Properties predicted by machine learning for real and hypothetical materials (not first-principles results)

When the Cr(110)–InTaO4(010) (wolframite structure) interface is calculated with ML-r²SCAN+rVV10 with HSE06 band edges, the n-type SBH is 1.14 eV.
When ZnRh2La2 (space group C2/c) is calculated with ML-DFT (r2SCAN), the E_form is -0.72 eV atom⁻¹.